Approximate values from a learned model for known or invented materials (not simulated directly):

CrPoC4I4Br (space group P-1) | ML-r²SCAN+rVV10 | effective mass (holes) 1.4 m0
CsAuF<sub>4</sub> (cesium tetrafluoroaurate(III)) (space group Immm), (0 0 1) surface, from the bulk band edges | ML-HSE06 | ionization potential (IP) 7.7 eV
Mg2TaN3 (space group Cmc21), Ta vacancy | ML-HSE06 (remark: further charges may be stable) | charge-state transition level (+/0) referenced to the VBM 2.4 eV
glassy La<sub>26</sub>Si<sub>11.6</sub>Y<sub>2.4</sub>O<sub>47.9</sub>N<sub>12</sub> | ML-r²SCAN (remark: a learned potential made the glass) | formation energy per atom -3.0 eV/atom
TaC(100) contact to 1L-MoSi<sub>2</sub>N<sub>4</sub> | ML-r²SCAN+rVV10 | unrelaxed interfacial cleavage energy 0.5 J/m^2
glassy Te-S-Ge (22 at.% S and 10 at.% Ge, balance Te) | ML-HSE06 (remark: a learned potential made the glass) | predicted energy gap excluding band tails 1.4 eV
BL Fe<sub>3</sub>S<sub>4</sub> | ML-r²SCAN+rVV10 (remark: this method failed a lab check) | ideal work of separation 0.38 J/m^2
a-Sc<sub>0.9</sub>Tm<sub>0.1</sub>O<sub>1.5</sub> gate dielectric on GaN | ML-r²SCAN with hybrid band edges (remark: a learned potential made the glass; this method failed a lab check; 4f levels left out) | ΔE<sub>c</sub> (barrier for electrons) 1.7 eV